Neural-network predictions for real and hypothetical materials

Calculations on Sr2Pd5Bi [Cmcm] with ML-r2SCAN yield a maximum plasma frequency of 3.11 eV.
Calculations on Y$_2$CSb [P6$_3$/mmc, hexagonal] with ML-r2SCAN yield a maximum plasma frequency of 5.21 eV.
With ML-r2SCAN, we obtain for iron rhodium germanide (FeRhGe$_6$) [P4/mmm, tetragonal] a maximum plasma frequency of 3.15 eV.
With ML-r2SCAN, we obtain for intermetallic Y$_2$OsAuAl$_4$ [Amm2, orthorhombic] a maximum plasma frequency of 4.27 eV.
Calculations on Cr$_2$Ge$_2$SeS [Cm, monoclinic] with ML-r2SCAN yield a maximum plasma frequency of 3.05 eV.
With ML-r2SCAN, we obtain for Sr6MgRu2 [C2/m] a maximum plasma frequency of 2.43 eV.
Calculations on intermetallic CrNiGa$_5$ [P4/mmm, tetragonal] with ML-r2SCAN yield a maximum plasma frequency of 5.72 eV.
With ML-r2SCAN, we obtain for Mn2NiGe3IrN2 [C2/m] a maximum plasma frequency of 2.82 eV.
Calculations on Ca2Zr8V6Pd3Rh2 [I4/mmm] with ML-r2SCAN yield a maximum plasma frequency of 2.91 eV.
Calculations on intermetallic Al$_3$Cr$_3$Re$_7$ [R-3m, rhombohedral] with ML-r2SCAN yield a maximum plasma frequency of 2.73 eV.
With ML-r2SCAN, we obtain for iron rhodium oxide (FeRh$_3$O$_8$) [Immm, orthorhombic] a maximum plasma frequency of 2.12 eV.
With ML-r2SCAN, we obtain for Zn$_6$Si$_2$As [P-62m, hexagonal] a maximum plasma frequency of 6.39 eV.
Calculations on La5Au2Sb [I4/mcm] with ML-r2SCAN yield a maximum plasma frequency of 2.27 eV.
Calculations on InGa$_2$CuIr$_2$Sc$_3$ [Amm2, orthorhombic] with ML-r2SCAN yield a maximum plasma frequency of 4.96 eV.
With ML-r2SCAN, we obtain for Ni3Sn [I4/mmm] a maximum plasma frequency of 5.69 eV.
Calculations on Th3MnNbPt4C3 [Pmmn] with ML-r2SCAN yield a maximum plasma frequency of 3.16 eV.